Surrogate-model predictions

With ML-predicted HSE06, we obtain for Be on Hf's site next to a vacancy of Hf in polar orthorhombic HfO2 a binding energy associated with Be_Hf(-2) + v_Hf(-4) → Be_Hf–v_Hf(-6) of -0.66 eV. Calculations on a complex of Be occupying one C site and Ge occupying one Si site at nearest-neighbour separation in 4H-SiC with estimated HSE06 yield a binding energy of the pair in charge state -1 of 0.31 eV.